TiPt3 on InGaP2(110) | ML-r2SCAN with HSE06 band edges (remark: this method failed a lab check) | electron barrier 0.80 eV
monoclinic Li₂BaUTe₄ in No. 10 | ML-hybrid DFT (HSE06) | estimated band gap 1.50 eV
a-SiO₂/(Ge,Ga)Ox/a-HfO₂ (Ge:Ga = 75:25 in the interlayer) | ML-DFT (r2SCAN) (remark: a learned potential made the glass; this method failed a lab check; the HfO2 is largely crystalline) | threshold shift -0.006 V
monoclinic Ni₂YAlO₅ in No. 5 | ML-r2SCAN+U | energy of formation -2.54 eV/atom
monoclinic Cd₆NiSn₆Sb₉P₅ in No. 5 | ML-DFT (r2SCAN) | shear modulus 22.1 GPa
cubic BGa₇P₈ in No. 216 | ML-r2SCAN+rVV10 | mean linear thermal expansion at 300 K 5.0 ppm/K
(111̄)-oriented monoclinic yttrium orthoniobate surface in No. 13, from the bulk band edges | ML-DFT (r2SCAN) | ionization energy 7.41 eV
monoclinic Ge₇H₃NO₆U in No. 14 | ML-hybrid DFT (HSE06) | estimated band gap 2.59 eV
monoclinic AgHgO₂ in No. 12 | ML-DFT (r2SCAN) | estimated band gap 0.10 eV
(100)-oriented tetragonal BaGaAlSe₄ surface in No. 125 | ML-r2SCAN+rVV10 | ionization energy 6.19 eV
LiZn3InS5 in P-1, temperature: 300 | ML-r2SCAN+rVV10 | mean lattice thermal conductivity with one isotope of each element at 300 K by the Boltzmann equation in r2SCAN 9.6 W/(m K)
tetragonal MgCdZn₂Se₄ in No. 121, antisite Mg on the Zn sublattice, in the growth that favours it most | ML-r2SCAN+rVV10 with HSE06 band edges (remark: further charges may be stable) | formation energy with Fermi level in mid gap -0.02 eV
(001)-oriented tetragonal AgNi₄O₈ surface in No. 87 | ML-DFT (r2SCAN) | work function 5.72 eV
SiO₂(001) (P4₁2₁2)/rhombohedral CuAlO₂(011̄2) stack | ML-r2SCAN+rVV10 (remark: this method failed a lab check) | work of separation 1.88 J/m²
monoclinic Cs₂LiRu(CN)₆ in No. 14 | ML-DFT (r2SCAN) | mean electron mass 24.0 m_e
rhombohedral elemental bismuth in No. 166, dilute Mg impurity | ML-r2SCAN+rVV10 | heat of solution from its element 0.38 eV